compound	space group	theory	interband ε_2 at 1.25 eV
MoZnTiSi	F-43m	ML-r2SCAN	31
GaMg2Si	Amm2, no. 38	ML-r2SCAN	8
AlAs2BiPd4	R3, no. 146	ML-r2SCAN	35
Ca2Cu3Zn2	Cmcm, no. 63	ML-r2SCAN	26
Au6GeMg5	Immm, no. 71	ML-r2SCAN	47
Ba3Ge4Pd4	Immm, no. 71	ML-r2SCAN	22
AuCu2MgSc4	R-3m, no. 166	ML-r2SCAN	14
NbCoTa	P63/mmc	ML-r2SCAN	43